# room-temperature ML-estimated high-frequency dielectric constant for CrH2S4
value = '5.8'
Inset: Nb2Pt3S8; ML-estimated high-frequency dielectric constant = 11.3.
Typical value at room temperature, ML-estimated high-frequency dielectric constant of ZrOCl: 6.2
It is well established that the ML-estimated optical dielectric constant of Sr2Mg2Fe12O22 is 5.2.
Inset: Sm3V5Cd2O19; ML-estimated high-frequency dielectric constant = 4.93.